Estimated by a model fitted to DFT

monoclinic HfO2, 1NN complex of Lu on the Hf sublattice with Mn at an interstitial site / estimated HSE06 (remark: shallow levels aren't counted) / ε(-1/-2) above the valence band maximum 4.66 eV
β-Ga2O3, nearest-neighbor pair of a Mo_Ga substitution and B substituting for Ga / ML-estimated HSE06 (remark: shallow levels aren't counted) / ε(+1/0) − E_V 3.19 eV